Estimates for ideal, clean interfaces

{"compound": "MoO2(100) (P42/mnm) with a W5Si3(101) (I4/mcm) overlayer", "method": "ML-predicted r²SCAN+rVV10", "work of separation per unit area [J/m^2]": 2.71}
{"compound": "Li2S(111) (Fm-3m) with a Ti3O(0001) (P-31c) overlayer", "method": "ML-predicted r²SCAN+rVV10", "remark": "this method failed a lab check: work of separation", "work of separation per unit area [J/m^2]": 1.02}